amorphous Co45B25Si30
functional: ML-r2SCAN
remark: a learned potential made the glass
density: 6.46 g/cm³